According to ML-hybrid DFT (HSE06), a (010)-oriented surface of zinc hexafluorotitanate (ZnTiF6) (space group P-1, No. 2) (from the bulk band edges) has a conduction band minimum below the vacuum level of 5.27 eV.

At the ML-r2SCAN+rVV10 level, Ga15FeBi4P12 (space group Pmn2_1, No. 31) shows a root mean square (RMS) electron velocity on the Fermi surface of 2.87 ×10⁵ m/s.